Estimated by a model fitted to DFT

AuCu3-type TmIn$_3$(100) on orthorhombic BaCl$_2$(100) by ML-predicted r2SCAN+rVV10 (remark: this method failed a lab check: work of separation) -> work per unit area to separate the interface into two free surfaces 0.8 J m⁻²
MAX-phase Ti$_2$AlN(0001) on orthorhombic Cu$_3$Ge(100) by ML-predicted r2SCAN+rVV10 -> work per unit area to separate the interface into two free surfaces 4.09 J m⁻²
Pm-3m BaNbO3(110) on F-43m InP(110) by ML-predicted r2SCAN+rVV10 (remark: this method failed a lab check: work of separation) -> work per unit area to separate the interface into two free surfaces 1.28 J m⁻²
hexagonal HfB$_2$(10$\bar{1}$1) on rhombohedral AgScO$_2$(01$\bar{1}$2) by ML-predicted r2SCAN+rVV10 (remark: this method failed a lab check: work of separation) -> work per unit area to separate the interface into two free surfaces 2.1 J m⁻²
hexagonal C(0001) on cubic ZrRh$_3$(100) by ML-predicted r2SCAN+rVV10 -> work per unit area to separate the interface into two free surfaces 1.14 J m⁻²
cubic Li$_2$Te(110) on tetragonal CuInS$_2$(110) by ML-predicted r2SCAN+rVV10 -> work per unit area to separate the interface into two free surfaces 0.49 J m⁻²
tetragonal ZrH$_2$(112) on monoclinic ZnWO$_4$(010) by ML-predicted r2SCAN+rVV10 (remark: this method failed a lab check: work of separation) -> work per unit area to separate the interface into two free surfaces 1.57 J m⁻²
MoSi2-type TaNi$_2$(110) on rhombohedral Bi(0001) by ML-predicted r2SCAN+rVV10 -> work per unit area to separate the interface into two free surfaces 1.53 J m⁻²
Pbam Y4C5(100) on F-43m GaAs(110) by ML-predicted r2SCAN+rVV10 (remark: this method failed a lab check: work of separation) -> work per unit area to separate the interface into two free surfaces 1.14 J m⁻²
η′-Cu$_6$Sn$_5$(110) on cubic Ge(100) by ML-predicted r2SCAN+rVV10 (remark: this method failed a lab check: work of separation) -> work per unit area to separate the interface into two free surfaces 1.52 J m⁻²
Pm-3m YMg(100) on Fm-3m ZrN(100) by ML-predicted r2SCAN+rVV10 -> work per unit area to separate the interface into two free surfaces 2.1 J m⁻²
tetragonal CuInS$_2$(110) on orthorhombic InS(100) by ML-predicted r2SCAN+rVV10 -> work per unit area to separate the interface into two free surfaces 0.62 J m⁻²